- MgHg2CdTe4 in I-42m, (101) surface: ML-r²SCAN+rVV10 VBM depth below vacuum 5.53 eV